A fitted model's guesses for possibly hypothetical materials (not simulated directly).

## monoclinic Tl3IrF7 (Cm, no. 8), (110) slab
ML-DFT-r2SCAN results
γ_surf: 0.17 J m-2

## NdGaO3 (Pnma)
ML-DFT-r2SCAN results
heat of formation: -2.95 eV/atom

## Pt3Sn(111) on δ-MoN-type MoN(10−10)
ML-r2SCAN+rVV10 results
remark: this method failed a lab check
work of interfacial separation per unit area: 2.31 J m-2

## AlAs1−xPx (x = 0.625)/Al0.0625Ga0.9375As0.5625P0.4375 on Ge(110)
ML-HSE06 + spin-orbit coupling results
remark: this method failed a lab check
valence band offset ΔE_v (positive if lower in Al0.0625Ga0.9375As0.5625P0.4375): -0.61 eV

## orthorhombic PbY2O5 (Pnma, no. 62)
ML-r2SCAN+rVV10 results
predicted band gap E_g: 1.89 eV

## amorphous Hf59Si24Mg17 oxynitride with 46% N
ML-DFT-r2SCAN results
remark: a learned potential made the glass
static k value: 17.7

## Ta3InBi2O12 (C2/m)
ML-DFT-r2SCAN results
static dielectric constant ε_0: 67

## trigonal ZnBe3Se4 (P3m1, no. 156), (01-12) slab, from the bulk band edges
ML-r2SCAN+rVV10 results
ionization energy: 5.74 eV